Estimates, from a fitted model

compound | ML-estimated modulus of rigidity [GPa]
Be2SiCO6, 57
TlNi, 43
Zr1.59Ni2Sn1.41, 68
ZrWFe, 70
Tm2Zr2O7, 90
Sm0.2S0.8, 23
Cs2H5F7, 5.4
Ga2Sn2C3, 51